a-As37Ge11Si21S31 was studied in ML-r2SCAN with HSE06's shift (remark: a learned potential made the glass; this method failed a lab check), where its estimated band gap energy by the Tauc method equals 1.37 eV. Within ML-r2SCAN+rVV10, amorphous Ge18Sb27Te55 (remark: a learned potential made the glass) is found to have a volumetric mass density of 5.74 g/cm³. amorphous 40HfO2-37ZrO2-23SiO2 (mol%) was studied in ML-DFT-r2SCAN (remark: a learned potential made the glass), where its ε_s equals 15.9. Within ML-r2SCAN+rVV10 with HSE06 band edges, I4/m Ti5Te4(100) on Fdd2 Ag2O3(010) (remark: this method failed a lab check) is found to have a barrier height Φ_Bn of 0.23 eV. β-AlIn0.25Ga0.75O3/β-In0.25Ga1.75O3 on β-Al1.5In0.25Ga0.25O3(−201) was studied in an ML model of a dielectric-dependent hybrid + spin-orbit coupling (remark: this method failed a lab check), where its VBO (first layer − the second layer) equals -0.22 eV. Within ML-r2SCAN with HSE06 band edges, the Nb3Rh/InGaP2 (110) contact (remark: this method failed a lab check) is found to have a barrier height Φ_Bn of 0.79 eV. P-3m1 MgI2 (0001) grown on Fm-3m BaF2 (111) was studied in ML-r2SCAN+rVV10 with HSE06 band edges, where its VBO (film − the substrate) equals 2.26 eV. Within ML-DFT-r2SCAN, Cu6Cd3Cs2Ge3Te17 [P-3m1] is found to have an ε(0) of 14.0. Within ML-DFT-r2SCAN, the a-SiO2/a-HfO2 heterostructure with a ternary oxide interlayer of 50 cation% Ca and 50 cation% Lu (remark: a learned potential made the glass; this method failed a lab check; the HfO2 is largely crystalline) is found to have a ΔV_th of -0.593 V. Within ML-DFT-r2SCAN, Lu2CaO4 [Pnma] (300 K) is found to have a lattice thermal conductivity without isotope scattering of 3.3 W m⁻¹ K⁻¹. Within ML-DFT-r2SCAN, Cu6TlKS4 [R-3m] is found to have an ion-clamped dielectric constant of 7.04. BeNi3Ge4 [R3m] was studied in ML-DFT-r2SCAN, where its incompressibility equals 136 GPa.